A fitted model's guesses

Calculations on a-Ta₂₁.₂Si₄.₁La₃.₄Ba₂.₅O₆₈.₈ with ML-r2SCAN+rVV10 (remark: a learned potential made the glass) yield a formation energy E_f of -3.1 eV/atom.